ML-r²SCAN+rVV10 shifted to the HSE06 gap predicts that BaSnBr4 (space group #123) has an absorption coefficient at 589 nm from direct transitions of 0.0 per μm.